Values estimated by a neural network for possibly hypothetical materials (not calculations):

According to ML-r²SCAN, CaAg on Ge(111) has a specific interface energy γ_i of -0.41 J m⁻².